Output of a DFT surrogate for known or invented materials (not calculations):

formula; space group; method; result
Sr3CaScAgTe6; P-1; ML-HSE06; predicted minimum direct band gap 1.9 eV
rhombohedral AuCrS2; R-3m; ML-r2SCAN+U; electron effective mass for density of states calculations 1.7 mₑ
BaLa4Zn2In5; P4/m; ML-r2SCAN; bulk modulus −V(∂P/∂V) 46 GPa
OIrSb2; R-3m; ML-r2SCAN; absorption cross section per unit volume of a small sphere in water from 400 to 700 nm 15 μm²/μm³
tetragonal RbMnCl2F; P4/mmm; ML-r2SCAN+U shifted to the HSE06 gap; predicted E_onset − E_g 0.59 eV
tetragonal Ca4Sb2Se; I4/mmm; ML-r2SCAN+rVV10 and r2SCAN; effective mass of the hole polaron 0.6 mₑ
rhombohedral SrGa2Sb2O7; R32; ML-r2SCAN; effective mass of the hole polaron 5 mₑ
tetragonal Cs2NiO2; I4/mmm; ML-r2SCAN; vibrational free energy at 200 K 1 meV/atom